Fe0.54Co0.3B0.16 amorphous alloy by ML-r²SCAN (remark: a learned potential made the glass; the modulus is about 15% above a fully relaxed glass's) -> elastic modulus 169 GPa
a-Al0.8In0.14Te0.06O1.53 by ML-r²SCAN+rVV10 (remark: a learned potential made the glass) -> elastic modulus 143 GPa
a-Zn0.57W0.25Si0.18O1.68 by ML-r²SCAN+rVV10 (remark: a learned potential made the glass) -> elastic modulus 61 GPa
a-Zn0.66Ge0.18Sn0.11In0.05O1.315 by ML-r²SCAN+rVV10 (remark: a learned potential made the glass) -> elastic modulus 94 GPa
a-AlSiOxNy (Al:Si = 78:22, O:N = 50:50) by ML-r²SCAN+rVV10 (remark: a learned potential made the glass) -> elastic modulus 196 GPa
a-P0.62Zr0.29Si0.09O2.31 by ML-r²SCAN+rVV10 (remark: a learned potential made the glass) -> elastic modulus 64 GPa
Ir0.42Fe0.34Ta0.24 amorphous alloy by ML-r²SCAN (remark: a learned potential made the glass; the modulus is about 15% above a fully relaxed glass's) -> elastic modulus 165 GPa
amorphous Si79Ge13Zr8 oxide by ML-r²SCAN+rVV10 (remark: a learned potential made the glass) -> elastic modulus 63 GPa
a-Sn0.48In0.28Al0.24O1.74 by ML-r²SCAN+rVV10 (remark: a learned potential made the glass) -> elastic modulus 129 GPa
a-In0.14Ge0.6Te0.26 by ML-r²SCAN+rVV10 (remark: a learned potential made the glass) -> elastic modulus 49.5 GPa
Zr0.78Si0.15P0.07 amorphous alloy by ML-r²SCAN (remark: a learned potential made the glass; the modulus is about 15% above a fully relaxed glass's) -> elastic modulus 104 GPa
Co0.52Fe0.24Nb0.09Si0.15 amorphous alloy by ML-r²SCAN (remark: a learned potential made the glass; the modulus is about 15% above a fully relaxed glass's) -> elastic modulus 167 GPa